Surrogate-model predictions

zinc-blende SiC, F_C-V_Si pair | surrogate HSE06 | binding energy evaluated at the valence band's top: 2.58 eV
tetragonal rutile SnO2, Sc_Sn-F_i pair | ML-HSE06 | association energy for Sc_Sn(-1) + F_i(0) → Sc_Sn–F_i(-1): 0.68 eV
θ-Al2O3, substitutional Zr on the Al site next to an extra Ni atom between lattice sites | surrogate HSE06 | binding energy of the complex formed via Zr_Al(+1) + Ni_i(+1) → Zr_Al–Ni_i(+2): -0.44 eV
bulk hexagonal BN, V_B-Li_i pair | ML-HSE06 | binding energy at E_F = the valence band's top: 1.15 eV
Hf0.5Zr0.5O2 in hafnia's polar orthorhombic form, with Hf and Zr in alternate (001) planes, Ta occupying one Zr site adjacent to a vacant Zr site | ML-predicted HSE06 | complex binding energy, Ta_Zr(+1) + v_Zr(0) → Ta_Zr–v_Zr(+1): 0.28 eV
bixbyite In2O3, O_In-Cu_i pair | ML-estimated HSE06 (remark: shallow levels aren't counted) | thermodynamic +2/+1 level above the valence band: 1.46 eV
wurtzite GaN, As-on-Ga substitution adjacent to Sn substituting for Ga | ML-estimated HSE06 (remark: shallow levels aren't counted) | CBM-referenced depth of ε(+3/+1): 1.23 eV
polar orthorhombic HfO2, P at an O site next to interstitial H | surrogate HSE06 (remark: shallow levels aren't counted) | transition level for +4/+2 relative to the VBM: 2.08 eV
zinc-blende ZnS, Ga_Zn-Mg_Zn pair | ML-HSE06 | binding energy of the -1 complex: 0.07 eV
germanium, As at a site normally held by Ge and Cl substituting for Ge side by side | surrogate HSE06 | fixed-charge binding energy for As_Ge(+1) + Cl_Ge(0) → As_Ge–Cl_Ge(+1): 1.07 eV
zinc-blende InP, Be_i interstitial beside a Be_In substitution | ML-HSE06 | association energy for Be_In(-1) + Be_i(+2) → Be_In–Be_i(+1): 1.15 eV
w-AlN, S substituting for N in the first coordination shell of an extra Be atom between lattice sites | estimated HSE06 (remark: shallow levels aren't counted) | +1/0 ionization level above the VBM: 5.19 eV
YOF, +2 state of Zr_i, rhombohedral | ML-estimated HSE06 | migration energy: 1.93 eV
ZnTe [F-43m], Sr at a Zn site next to Ti substituting for Zn | estimated HSE06 | binding energy associated with Sr_Zn(0) + Ti_Zn(0) → Sr_Zn–Ti_Zn(0): 0.13 eV
diamond, Al on C's site next to In on C's site | surrogate HSE06 | binding energy in the neutral charge state: 3.93 eV
bulk 2H-WS2, first-neighbour pair formed by Li occupying one W site and substitutional N on the S site | estimated HSE06 | pair binding energy (Li_W(-2) + N_S(-1) → Li_W–N_S(-3)): -0.49 eV
rock-salt MgO, nearest-neighbour configuration of a single Mn interstitial and Re occupying one Mg site | ML-HSE06 (remark: shallow levels aren't counted) | transition level for +6/+5 relative to the VBM: 0.82 eV
Si [Fd-3m], interstitial Cu carrying total charge +2, diamond-cubic | surrogate r2SCAN | migration barrier: 0.27 eV
hexagonal La2O3, C at a site normally held by La adjacent to Ga occupying one O site | estimated HSE06 (remark: shallow levels aren't counted) | transition level below conduction band (-4/-5): 0.6 eV
β-Si3N4 [P63/m], Li_Si-Zn_Si complex | ML-HSE06 (remark: shallow levels aren't counted) | -1/-2 thermodynamic level (from VBM): 1.52 eV
ceria (CeO2) [Fm-3m], nearest-neighbour pair of the Al-on-Ce substitution and C substituting for Ce | ML-HSE06 | reaction energy gain for Al_Ce(0) + C_Ce(+1) → Al_Ce–C_Ce(+1): 1.23 eV
cubic BAs, As on B's site next to interstitial Li | ML-estimated HSE06 | binding energy (positive if they attract) (between neutral defects): 0.55 eV
α-quartz SiO2, complex of an extra, interstitial Cu atom and a Li atom at an interstitial site | ML-HSE06 | energy released by the reaction Cu_i(-1) + Li_i(+1) → Cu_i–Li_i(0): 1.95 eV
Si2N2O [Cmc21], interstitial In atom, q = +3, orthorhombic | ML-predicted HSE06 | energy barrier for diffusion (excluding formation): 1.06 eV